Estimated by a model fitted to DFT

Q: What does ML-HSE06 give for a complex of C replacing a Si atom and Cu replacing a Si atom in α-quartz SiO2?
A: The complex binding energy, C_Si(0) + Cu_Si(-3) → C_Si–Cu_Si(-3) is 0.77 eV.

Task: estimate the estimated HSE06 result for a complex of molybdenum replacing a gallium atom and a gallium atom at an interstitial site in beta-Ga2O3 (C2/m).
Answer: binding energy (positive if they attract) (Mo_Ga(0) + Ga_i(+1) → Mo_Ga–Ga_i(+1)) 0.74 eV